Surrogate-model predictions

{"compound": "TiSi2(001) [Fddd] grown on trigonal IrGe4(0001)", "method": "ML-predicted r²SCAN+rVV10", "W_sep [J m-2]": 2.77}
{"compound": "orthorhombic BaZnF4(010) grown on monoclinic HfSe3(10-1)", "method": "ML-predicted r²SCAN+rVV10", "W_sep [J m-2]": 0.36}
{"compound": "hexagonal TaB2(10-11) grown on hexagonal Hf(10-11)", "method": "ML-predicted r²SCAN+rVV10", "W_sep [J m-2]": 4.37}
{"compound": "tetragonal Mn2Au(110) grown on trigonal Ge2As2Te5(0001)", "method": "ML-predicted r²SCAN+rVV10", "remark": "this method failed a lab check: work of separation", "W_sep [J m-2]": 1.12}
{"compound": "monoclinic MoTe2(001) grown on hexagonal Ti(0001)", "method": "ML-predicted r²SCAN+rVV10", "W_sep [J m-2]": 2.09}
{"compound": "tetragonal AgAlTe2(110) grown on cubic ZrCoBi(110)", "method": "ML-predicted r²SCAN+rVV10", "W_sep [J m-2]": 1.67}
{"compound": "orthorhombic Pd7Se4(100) grown on tetragonal Cu2WS4(001)", "method": "ML-predicted r²SCAN+rVV10", "remark": "this method failed a lab check: work of separation", "W_sep [J m-2]": 0.81}
{"compound": "trigonal Ta2C(01-11) grown on orthorhombic Ag3Sn(100)", "method": "ML-predicted r²SCAN+rVV10", "W_sep [J m-2]": 2.31}
{"compound": "orthorhombic Y4C5(010) grown on hexagonal CdS(11-20)", "method": "ML-predicted r²SCAN+rVV10", "remark": "this method failed a lab check: work of separation", "W_sep [J m-2]": 1.8}
{"compound": "hexagonal TaSi2(10-11) grown on cubic Ge(111)", "method": "ML-predicted r²SCAN+rVV10", "remark": "this method failed a lab check: work of separation", "W_sep [J m-2]": 2.2}
{"compound": "hexagonal ZrTe(10-11) grown on orthorhombic Ni2Si(001)", "method": "ML-predicted r²SCAN+rVV10", "W_sep [J m-2]": 3.11}
{"compound": "cubic LaRu2(111) grown on cubic ErMg(111)", "method": "ML-predicted r²SCAN+rVV10", "W_sep [J m-2]": 3.04}
{"compound": "Fd-3m YPt2(100) on Pm-3m ScPt3(100)", "method": "ML-predicted r²SCAN+rVV10", "W_sep [J m-2]": 3.68}
{"compound": "hexagonal Ti2AlC(0001) grown on orthorhombic Ag2GeO3(010)", "method": "ML-predicted r²SCAN+rVV10", "remark": "this method failed a lab check: work of separation", "W_sep [J m-2]": 5.24}
{"compound": "Be(0001) on a ZnAl2O4(001) substrate", "method": "ML-predicted r²SCAN+rVV10", "remark": "this method failed a lab check: a work of adhesion's change between two substrates", "W_sep [J m-2]": 0.93}
{"compound": "Sb(0001) on a zinc blende-type BN(110) substrate", "method": "ML-predicted r²SCAN+rVV10", "remark": "this method failed its lab check", "W_sep [J m-2]": 0.46}
{"compound": "hexagonal CrSb(10-10) grown on rhombohedral B(11-20)", "method": "ML-predicted r²SCAN+rVV10", "remark": "this method failed a lab check: work of separation", "W_sep [J m-2]": 1.85}
{"compound": "cubic Ni3Si(110) grown on tetragonal CuGaTe2(110)", "method": "ML-predicted r²SCAN+rVV10", "remark": "this method failed a lab check: work of separation", "W_sep [J m-2]": 2.5}
{"compound": "R-3m CaGa2As2(10-14) on P21 HfZrO4(001) [ferroelectric hafnia (100)]", "method": "ML-predicted r²SCAN+rVV10", "W_sep [J m-2]": 0.85}
{"compound": "Ga(010) on a Nb-terminated NbB2(0001) substrate", "method": "ML-predicted r²SCAN+rVV10", "remark": "this method has passed no lab check, and failed one on pairs that react", "W_sep [J m-2]": 3.87}
{"compound": "Pm-3m Cu3Au(100) on I4/mcm CuAl2(101)", "method": "ML-predicted r²SCAN+rVV10", "W_sep [J m-2]": 3.06}
{"compound": "I41/amd Sn(100) on Ccce AuSn4(001)", "method": "ML-predicted r²SCAN+rVV10", "W_sep [J m-2]": 1.01}
{"compound": "cubic PrMg(110) grown on cubic SiGe(110)", "method": "ML-predicted r²SCAN+rVV10", "remark": "this method failed a lab check: work of separation", "W_sep [J m-2]": 2.65}
{"compound": "orthorhombic V6Si5(010) grown on SiO2(001) [P41212]", "method": "ML-predicted r²SCAN+rVV10", "remark": "this method failed a lab check: work of separation", "W_sep [J m-2]": 2.31}